# Values estimated by a neural network for real and hypothetical materials (not calculations)

Task: estimate the ML-r²SCAN with HSE06's shift result for non-crystalline silver-selenium-sulfur (6 at.% Ag, 59 at.% Se and 35 at.% S) (remark: a learned potential made the glass; this method failed a lab check).
Answer: estimated Tauc bandgap E$_g$ 1.27 eV